Surrogate-model predictions for known or invented materials (not first-principles results):

formula & space group & system & theory & formation energy [eV] \\
\hline
orthorhombic Ni₃SiO₅ & No. 62 & neutral point defect V_Si, Si-rich & ML-r2SCAN meta-GGA & 11.7 \\